Approximate values: calculated results with some random noise added.

This section concerns P substituting for N at the AlN/GaN(0001) heterointerface (2.85 × 10¹⁴ atoms per square centimeter), whose E_seg (relative to bulk AlN) in approximate HSE06 is about -1.4 eV.
The entry for Mo0.5W0.5Te2 on PtTeS (remark: unreliable, as it has next to no gap) records the approximate r2SCAN+rVV10 with HSE06 band edges conduction band offset (Mo0.5W0.5Te2 relative to PtTeS) as 1.34 eV.
The value we adopt for the approximate HSE06 + spin-orbit coupling bulk-to-site segregation energy of B substituting for Si in plane 3 (site 3, 4 Si neighbors) at the a-Ti0.50Si0.50/Si interface, sample 7 is -0.50 eV.
Checked the approximate HSE06 highest solute-jump saddle-point energy E_sp for N migration by the vacancy mechanism in HfSiO4 (I41/amd, zircon-type, on O's site, paired with a vacancy of O, charge +1) (remark: In r2SCAN a form with the empty site further from the guest, or the host further rearranged, lies up to 0.4 eV below the lowest compact form) and got 2.2 eV.
